Estimated by a model fitted to DFT

[surrogate r2SCAN+rVV10] Fd-3m HfW2(110) on Im-3m Nb(110): W_sep = 4.67 J/m²
[surrogate r2SCAN+rVV10] hexagonal Ti(0001) on a tetragonal Ba2ZrO4(001) substrate (remark: this method failed a lab check: work of separation): W_sep = 1.5 J/m²
[surrogate r2SCAN+rVV10] rhombohedral As(0001) on a MgCu2-type ScNi2(111) substrate: W_sep = 2.28 J/m²
[surrogate r2SCAN+rVV10] 3C-Ag(111) on an orthorhombic CaTiO3(100) substrate (remark: this method failed a lab check: work of separation): W_sep = 0.77 J/m²
[surrogate r2SCAN+rVV10] rhombohedral SrSn2As2(0001) on an orthorhombic ZnAs(001) substrate (remark: this method failed a lab check: work of separation): W_sep = 0.51 J/m²
[surrogate r2SCAN+rVV10] tetragonal Zr2Ni(110) on a W5Si3-type V5Si3(101) substrate: W_sep = 4.21 J/m²
[surrogate r2SCAN+rVV10] film of Be(0001) on KCl(001) (remark: this method failed a lab check: a work of adhesion's change between two substrates): W_sep = 0.31 J/m²
[surrogate r2SCAN+rVV10] hexagonal Zr5Al3C(10-10) on a cubic LaMg(110) substrate: W_sep = 2.32 J/m²
[surrogate r2SCAN+rVV10] hexagonal NbSi2(0001) on a hexagonal WS2(0001) substrate (remark: this method failed a lab check: work of separation): W_sep = 0.66 J/m²
[surrogate r2SCAN+rVV10] pyrochlore Bi2Ru2O7(111) on a tetragonal TaO2(100) substrate: W_sep = 1.93 J/m²
[surrogate r2SCAN+rVV10] Fm-3m ScSe(100) on R-3m Bi(0001): W_sep = 0.62 J/m²
[surrogate r2SCAN+rVV10] CsCl-type TbMg(100) on a tetragonal BaCu2O2(001) substrate (remark: this method failed a lab check: work of separation): W_sep = 2.77 J/m²
[surrogate r2SCAN+rVV10] film of Cu3Au(111) on Ti-terminated PbTiO3(100) (remark: this method failed a lab check: a work of adhesion's change between two substrates): W_sep = 0.98 J/m²
[surrogate r2SCAN+rVV10] orthorhombic PtSi(011) on an orthorhombic HfSi2(010) substrate: W_sep = 3.14 J/m²
[surrogate r2SCAN+rVV10] tetragonal ZrS(001) on an α-NdB3O6(10-1) substrate (remark: this method failed a lab check: work of separation): W_sep = 0.54 J/m²
[surrogate r2SCAN+rVV10] rhombohedral RbLaO2(0001) on a rhombohedral MoS2(0001) substrate: W_sep = 0.29 J/m²
[surrogate r2SCAN+rVV10] film of Mo(110) on TiSi-terminated Ti5Si3(0001) (remark: this method has passed no lab check, and failed one on pairs that react): W_sep = 4.5 J/m²
[surrogate r2SCAN+rVV10] tetragonal CuGaSe2(110) on a matlockite-type CaHBr(001) substrate: W_sep = 0.22 J/m²
[surrogate r2SCAN+rVV10] cubic YB6(110) on a pyrochlore Bi2Ir2O7(110) substrate: W_sep = 3.09 J/m²
[surrogate r2SCAN+rVV10] fcc Cu(111) on a cubic Tl2PtCl6(111) substrate (remark: this method failed a lab check: work of separation): W_sep = 1.11 J/m²
[surrogate r2SCAN+rVV10] CaCu5-type ThIr5(0001) on a tetragonal Y2BiO2(001) substrate: W_sep = 3.63 J/m²
[surrogate r2SCAN+rVV10] hexagonal MoC(11-20) on a tetragonal CuAl2(110) substrate: W_sep = 3.38 J/m²
[surrogate r2SCAN+rVV10] Al(001) on V-ended V3Si(001) (A15 structure) (remark: this method has passed no lab check, and failed one on pairs that react): W_sep = 3.6 J/m²
[surrogate r2SCAN+rVV10] film of Ru(0001) on Nb-terminated NbB2(0001) (remark: this method has passed no lab check, and failed one on pairs that react): W_sep = 6.07 J/m²